Estimates for ideal, clean interfaces

{"formula": "Ni(001) on a N-terminated MoN(11−20) substrate", "xc": "surrogate r2SCAN+rVV10", "remark": "this method has passed no lab check, and failed one on pairs that react", "interface separation energy [J m⁻²]": 2.66}
{"formula": "Pt3Ge(112) on an orthorhombic CsPbBr3(010) substrate", "xc": "surrogate r2SCAN+rVV10", "remark": "this method failed a lab check: work of separation", "work of separation per unit area [J m⁻²]": 0.78}
{"formula": "Hf(10-10) on a SrSe(100) substrate", "xc": "surrogate r2SCAN+rVV10", "remark": "this method failed a lab check: work of separation", "work of separation per unit area [J m⁻²]": 1.07}
{"formula": "CuAu(001) on a LiTa3O8(110) substrate", "xc": "surrogate r2SCAN+rVV10", "remark": "this method failed a lab check: work of separation", "work of separation per unit area [J m⁻²]": 0.91}
{"formula": "ZrS(001) on a Ge(100) substrate", "xc": "surrogate r2SCAN+rVV10", "remark": "this method failed a lab check: work of separation", "work of separation per unit area [J m⁻²]": 0.85}
{"formula": "YOF(0001) on a BiOCl(001) substrate", "xc": "surrogate r2SCAN+rVV10", "work of separation per unit area [J m⁻²]": 0.24}
{"formula": "R-3m MoB2(10-14) on P63mc Ru7B3(10-10)", "xc": "surrogate r2SCAN+rVV10", "work of separation per unit area [J m⁻²]": 4.11}
{"formula": "Cu2SnTe3(010) on a SmRh(111) substrate", "xc": "surrogate r2SCAN+rVV10", "work of separation per unit area [J m⁻²]": 2.11}